These calculated values have been blurred a little, so none is exact

approximate r²SCAN gives interstitial Pd diffusion in tetragonal HfSiO<sub>4</sub> [I4<sub>1</sub>/amd, No. 141] (zircon-type, q = +2) a migration energy barrier along the [0 0 1] direction of 0.37 eV.

approximate r²SCAN gives Al migration by the vacancy mechanism in ZnTe [F-43m] (zinc-blende, on Zn's site, paired with a vacancy of Zn, charge -1) an energy barrier for three-dimensional migration of 1.9 eV.

approximate HSE predicts that interstitial Mg diffusion in hexagonal WS<sub>2</sub> (tungsten sulfide) [P6<sub>3</sub>/mmc, No. 194] (bulk 2H, q = +2) has an energy barrier for migration within the (0 0 1) plane of 0.97 eV.

approximate r²SCAN predicts that O-vacancy-assisted migration of O-site S in trigonal SiO<sub>2</sub> [P3<sub>2</sub>21, No. 154] (α-quartz, q = 0) (remark: At the highest saddle the closed shell isn't the lowest electronic state) has a migration energy barrier along the [0 0 1] direction of 4.71 eV.

approximate r²SCAN gives interstitial Ga diffusion in cubic BN [F-43m, No. 216] (zinc-blende, q = +1) an energy barrier for three-dimensional migration of 5.37 eV.

approximate HSE predicts that Ga-vacancy-assisted migration of Ga-site Ge in cubic GaAs (gallium arsenide) [F-43m, No. 216] (zinc-blende, q = -2) has an energy barrier for three-dimensional migration of 2.44 eV.

approximate r²SCAN gives Ga-vacancy-assisted migration of Ga-site B in cubic GaP (gallium phosphide) [F-43m, No. 216] (zinc-blende, q = -3) (remark: The lowest form's or the saddle's largest moves, in the smaller cell and then in HSE06, add up to over 0.8 Å, so HSE06's value is less sure) an energy barrier for three-dimensional migration of 3.3 eV.

approximate r²SCAN gives O migration by the vacancy mechanism in Si3N4 [P63/m] (β-phase, on N's site, paired with a vacancy of N, charge +2) (remark: At the highest saddle the closed shell isn't the lowest electronic state) a migration energy barrier along the [0 0 1] direction of 5.29 eV.